Crystal; Space group; Functional; Elastic modulus c44 [GPa]
Sr₄Os₆O₁₈Cl; P3̄m1, trigonal; ML-r2SCAN; 46.7
Al₄Zn₃Cu; P4/mmm, tetragonal; ML-r2SCAN; 43.9